ML-r²SCAN+rVV10 predicts that AgCsGeHfHgRu (space group P1, No. 1) has a bulk modulus K of 35 GPa.
ML-HSE06 + SOC gives In0.375Al0.5Ga0.125As0.5625P0.4375/In0.25Ga0.75As0.375P0.625 on Ge(110) (remark: this method failed a lab check) a CBM of In0.25Ga0.75As0.375P0.625 relative to In0.375Al0.5Ga0.125As0.5625P0.4375 of -0.1 eV.
ML-r²SCAN+rVV10 predicts that a (0001) slab of PaS6SrU (space group P-31c, No. 163) (from the bulk band edges) has an ionisation energy of 5.1 eV.
ML-DFT-r2SCAN predicts that Cd2Cs2O3 (space group P2_1/c, No. 14) has an effective mass (holes) of 2.4 m_e.
ML-r²SCAN+rVV10 gives AgSiTe glass (atomic ratio Ag:Si:Te = 7:14:79) (remark: a learned potential made the glass) a mass density ρ_m of 5.5 g/cm³.
ML-DFT-r2SCAN gives Ti7TcO16 (space group C2/c) an effective mass (holes) of 8 m_e.
ML-DFT-HSE06 predicts that Zr10VTeO9 (space group Ima2) has a predicted energy band gap of 0.0 eV.
ML-r²SCAN with HSE06 band edges gives the point defect Va_Sn in GePt2SnTi2 (space group Pm, No. 6) (remark: further charges may be stable) a (0/-1) defect level above the top of the valence band of 0.7 eV.
ML-r²SCAN+rVV10 gives the SrTiO3 (110) (Pm-3m)/Ba2NF (10-14) (R-3m) interface (remark: this method failed a lab check) a work of separation (WoS) of 0.8 J/m².
ML-DFT-r2SCAN gives the (301) surface of ZrFeZn (space group Imma) an electron work function of 3.9 eV.
ML-r²SCAN+rVV10 predicts that Bi2PdY (space group Cmcm, No. 63) has a predicted energy band gap of 0.0 eV.
ML-r²SCAN+rVV10 predicts that Ag2Ga2Se3S (space group C2) (remark: without LO-TO splitting) has a highest-frequency Γ mode without LO–TO splitting of 337 cm^-1.
ML-r²SCAN+rVV10 predicts that Ti2N (101) covered by Rh (111) (remark: this method failed a lab check) has an interfacial cleavage energy of 4.3 J/m².
ML-r²SCAN with HSE06 band edges gives the point defect O_Se in IrSbSe (space group P2_13, No. 198) (in the growth that favours it most) (remark: further charges may be stable) a formation energy with the Fermi level at midgap of 1.6 eV.
ML-DD-RSH-CAM predicts that the point defect F_S in S3Ti (space group P2_1/m, No. 11) (remark: further charges may be stable) has a (+1/0) defect level above the top of the valence band of 1.0 eV.
ML-DFT-r2SCAN gives FeSi3V2 (space group P6_3/mmc, No. 194) a shear modulus G of 134 GPa.